{"formula": "PbRhTeO6", "sg": "P-31c", "xc": "ML-r2SCAN shifted to the HSE06 gap", "onset of direct absorption at 1 per μm [eV]": 1.46}
{"formula": "Fe3Co2Nb", "sg": "Cmmm", "xc": "ML-r²SCAN", "spin polarisation at Fermi level [%]": -18}
{"formula": "SrCaMgAsP", "sg": "Cmc2₁", "xc": "ML-r2SCAN+rVV10 and r2SCAN", "highest polar longitudinal frequency [cm-1]": 365}
{"formula": "LaMg₄In₃", "sg": "R3̄m", "xc": "ML-r²SCAN", "states at the Fermi level [per eV per atom]": 0.356}
{"formula": "Mg₃Mo₇O₂₄", "sg": "R3̄c", "xc": "ML-r2SCAN+U shifted to the HSE06 gap", "onset of direct absorption at 1 per μm [eV]": 5.08}
{"formula": "ScYAlSi", "sg": "Amm2", "xc": "ML-r²SCAN", "elastic constant (C44) [GPa]": 54.8}
{"formula": "HfSnO₄", "sg": "P1̄", "case": "T = 300 K", "xc": "ML-r²SCAN", "lattice thermal diffusivity [mm²/s]": 4.0}
{"formula": "HfTiFe2", "sg": "Cmcm", "xc": "ML-r²SCAN", "Debye temperature [K]": 379}
{"formula": "TlNpF8", "sg": "P4/nmm", "xc": "ML-r2SCAN shifted to the HSE06 gap + SOC", "birefringence at 589 nm": 0.046}
{"formula": "NbMnRhGa", "sg": "P2₁", "xc": "ML-r²SCAN", "cohesive energy with spin-orbit coupling [eV/atom]": 4.83}
{"formula": "WRu₂CN", "sg": "Cmcm", "xc": "ML-r²SCAN", "remark": "probably metallic, and in good metals electrons carry most of the heat", "minimum lattice thermal conductivity [W/(m K)]": 1.62}
{"formula": "SrZnOS", "sg": "P6₃mc", "xc": "ML-r²SCAN", "largest shear thickness coupling k2 [%]": 6.2}
{"formula": "CdVBr₄", "sg": "C2/m", "xc": "ML-r2SCAN+U+rVV10 shifted to the HSE06 gap", "direct absorption at 589 nm [per μm]": 0.0}
{"formula": "Zr₄C₃Ge", "sg": "R3̄m", "xc": "ML-r²SCAN", "elastic constant (C44) [GPa]": 132.4}
{"formula": "Ba2Pt2Si", "sg": "C2/c", "xc": "ML-r²SCAN", "reflectance (633 nm) [%]": 50.7}
{"formula": "ErCoGa", "sg": "P6̄2m", "xc": "ML-r²SCAN", "density [g/cm³]": 9.5}